Within ML-r2SCAN with hybrid band edges, an a-N₀.₇Y₀.₃O₁.₅/1L MoS₂ gate stack (remark: a learned potential made the glass; this method failed a lab check) is found to have a conduction band offset ΔEc (positive if lower in MoS₂) of 1.80 eV.